These calculated values have been blurred a little, so none is exact

monoclinic HZO (HfZrO₄) [Pc], C substitutional on O (C(O)), ordered arrangement of the alloy atoms / approximate HSE06 hybrid DFT (remark: the host may rearrange around C_O(+6); C_O(+6) may not be converged; the host may rearrange around C_O(+4)) / (+4/+6) charge transition level above the VBM: 2.35 eV
4H-silicon carbide [P6₃mc], Cl–P defect pair (Cl(C)–P(C)) / approximate HSE06 hybrid DFT / (-1/0) charge transition level above the VBM: 3.21 eV
monoclinic hafnium oxide [P2₁/c], W–O defect pair (W(Hf)–Oᵢ) / approximate HSE06 hybrid DFT (remark: the host may rearrange around W_Hf–O_i(-3); the host may rearrange around W_Hf–O_i(-4)) / (-4/-3) charge transition level above the VBM: 5.87 eV
α-quartz silica [P3₂21], S–Sn defect pair (S(O)–Sn(Si)) / approximate HSE06 hybrid DFT (remark: the host may rearrange around S_O–Sn_Si(-1)) / (-1/0) charge transition level above the VBM: 6.58 eV